These calculated values have been blurred a little, so none is exact.

With approximate r2SCAN+rVV10, the interface separation energy for Ba₂BiSbO₆(101̄1) on MgGeP₂(100) is 1.02 J/m^2.
If you need the interface separation energy for Pd₂₀Te₇(112̄0) on Ni₂Si(100), approximate r2SCAN+rVV10 gives 3.17 J/m^2.
Our approximate r2SCAN+rVV10 estimate of the work of interfacial separation per unit area for Al(111)/Sc-terminated ScB₂(0001) (aluminium diboride structure) is 2.67 J/m^2.
For a system consisting of R-3m LiPb(10-11) on Pnma GeS(001) (remark: this method failed a lab check: work of separation), the approximate r2SCAN+rVV10 interface separation energy is 1.0 J/m^2.
Approximate r2SCAN+rVV10 puts the interface separation energy for P-3m1 Ge2Sb2Te5(0001) on Fm-3m BaF2(111) at 0.26 J/m^2.
Estimated interface separation energy for ZnF₂(100) on AlInP₂(112) [zincblende (110)] (approximate r2SCAN+rVV10): 1.34 J/m^2.
If approximate r2SCAN+rVV10 is used for P-6m2 WC(11-20) on P21/c MoO2(100), the resulting interface separation energy is 3.1 J/m^2.
The interface separation energy obtained with approximate r2SCAN+rVV10 for Pnma PrScO3(001) on Fm-3m PbS(110) is about 0.87 J/m^2.
The entry for R-3m Tl2O(0001) on P21/c Ca3WO6(001) records the approximate r2SCAN+rVV10 interface separation energy as about 0.5 J/m^2.
Density functional theory with approximate r2SCAN+rVV10 puts the interface separation energy for RuO₂(100) on In(001) at 1.88 J/m^2.
For reference, the approximate r2SCAN+rVV10 interface separation energy for TiC(100) on Mo(100) is about 5.54 J/m^2.
Approximate r2SCAN+rVV10 | MgS(100) on Ca₃GeO(121) | interface separation energy | 0.3 J/m^2
In this work, the interface separation energy for Hf₃Al₃C₅(0001) on PtSb(101̄0) at the approximate r2SCAN+rVV10 level is 2.26 J/m^2.
With approximate r2SCAN+rVV10, the interface separation energy for Hf(0001) on CuS₂(100) is 4.67 J/m^2.
Within approximate r2SCAN+rVV10, the interface separation energy for GaSb(110) on ZrSiO₄(100) comes to about 0.79 J/m^2.
The approximate r2SCAN+rVV10 number for the separation work of BL ZrSeS (remark: this method failed a lab check: work of separation) is 0.27 J/m^2.
What does approximate r2SCAN+rVV10 give for the work of interfacial separation per unit area of Na(110)/B-terminated Mo₂B(001) (CuAl2 structure)? about 1.79 J/m^2.
